Estimates from a network trained on simulations for known or invented materials.

With ML-RPBE, we obtain for the Mg5Ge2Sb2(100) surface [Cmce, No. 64] a ΔE_CH3* (RPBE) of 0.72 eV. With ML-r²SCAN, we obtain for HfZn4In2Ga3 [I4/mmm] a rigidity modulus of 31.9 GPa.